Estimated by a model fitted to DFT

Within surrogate r2SCAN, Sb_i^+1 in LiTaO3 in R3c (rhombohedral) is found to have a migration barrier of 1.07 eV.

Within surrogate r2SCAN, vacancy-mediated copper diffusion in TaC in Fm-3m (rock-salt, on C's site, paired with a vacancy of C) is found to have a migration enthalpy of 3.89 eV.

Diffusing Be interstitials, q = +2 in WSe2 in P63/mmc (bulk 2H) was studied in estimated r2SCAN, where its activation energy for migration equals 0.92 eV.

Interstitial He atoms in CoSi2 in Fm-3m (fluorite-type) was studied in estimated r2SCAN, where its kinetic barrier to long-range diffusion equals 0.31 eV.